Machine-learning estimates, not calculations

According to surrogate r2SCAN+rVV10, MoO3(100) deposited on CsCl(110) has a work of interfacial separation of 0.2 J/m^2.
At the surrogate r2SCAN+rVV10 level, Cu(100) deposited on NbP(001) shows a work of interfacial separation of 3.7 J/m^2.
According to surrogate r2SCAN+rVV10, YH2(111) deposited on cubic GaN(110) (remark: this method failed a lab check: work of separation) has a work of interfacial separation of 2.1 J/m^2.
At the surrogate r2SCAN+rVV10 level, P63mc BeO(10-10) on Fm-3m LiF(100) shows a work of interfacial separation of 0.8 J/m^2.
According to surrogate r2SCAN+rVV10, Fm-3m Co(100) on P6/mmm ThNi2(10-10) has a work of interfacial separation of 4.6 J/m^2.
At the surrogate r2SCAN+rVV10 level, CuS(0001) deposited on CaMoO4(112) (remark: this method failed a lab check: work of separation) shows a work of interfacial separation of 0.6 J/m^2.
According to surrogate r2SCAN+rVV10, Ag(100) deposited on CsAuCl3(112) (remark: this method failed a lab check: work of separation) has a work of interfacial separation of 0.9 J/m^2.
According to surrogate r2SCAN+rVV10, P42/n Zr3Ge(100) on Pm-3m SrTl(100) has a work of interfacial separation of 2.5 J/m^2.
At the surrogate r2SCAN+rVV10 level, ZrW2(100) deposited on Ta2B(001) shows a work of interfacial separation of 5.1 J/m^2.
According to surrogate r2SCAN+rVV10, P42/mnm RuO2(100) on R-3m RbNdO2(10-14) (remark: this method failed a lab check: work of separation) has a work of interfacial separation of 1.3 J/m^2.
At the surrogate r2SCAN+rVV10 level, C2/m Ni3Sn4(20-1) on R-3m Pt2Te3(0001) shows a work of interfacial separation of 1 J/m^2.
At the surrogate r2SCAN+rVV10 level, RuTe2(110) deposited on CdZnTe2(100) [zincblende (110)] shows a work of interfacial separation of 0.8 J/m^2.
According to surrogate r2SCAN+rVV10, ScB12(111) deposited on AlGaN2(010) [wurtzite (10-10)] (remark: this method failed a lab check: work of separation) has a work of interfacial separation of 3 J/m^2.
At the surrogate r2SCAN+rVV10 level, the Al(001)/orthorhombic perovskite-type NaTaO3(120) interface (remark: this method failed a lab check: a work of adhesion's change between two substrates) shows a work of separation (WoS) of 0.7 J/m^2.
According to surrogate r2SCAN+rVV10, MoP2(010) deposited on Nb2C(201) has a work of interfacial separation of 3.7 J/m^2.
According to surrogate r2SCAN+rVV10, RuB2(100) deposited on NbPd3(001) has a work of interfacial separation of 4.4 J/m^2.